Properties predicted by machine learning.

We ran ML-r2SCAN+rVV10 on C₂₄H₂₄N₂O₁₂ [No. 2] and found that its hole mass is 11 m_e.
We ran ML-r2SCAN on a-Fe₆₂Hf₁₃Si₁₂Ta₁₃ (remark: a learned potential made the glass) and found that its formation energy per atom is 0.0 eV per atom.
When amorphous In26P46S28 is calculated with ML-r2SCAN+rVV10 (remark: a learned potential made the glass), the E is 47 GPa.
When non-crystalline Ge₉S₁₂Sb₂₃Te₅₆ is calculated with ML-r2SCAN with HSE06's shift (remark: a learned potential made the glass; this method failed a lab check), the predicted Eg (Tauc) is 0.7 eV.
We ran ML-r2SCAN+rVV10 on non-crystalline Ag₁₃Se₆₅Te₂₂ (remark: a learned potential made the glass) and found that its mass per unit volume is 5.4 g/cm³.
We ran ML-r2SCAN with HSE06 band edges on Hf₂Ni on CdSe(0001) (remark: this method failed a lab check) and found that its Schottky barrier to the conduction band is -0.5 eV.
We ran ML-r2SCAN on a (111̄)-oriented surface of Mo₂GeO₅ [No. 10] and found that its E_surf is 1.2 J m⁻².
When a (101̄)-oriented surface of AgAsPd₉Se₃ [No. 6] is calculated with ML-r2SCAN, the adsorption energy of CO calculated with the r²SCAN functional is -1.6 eV.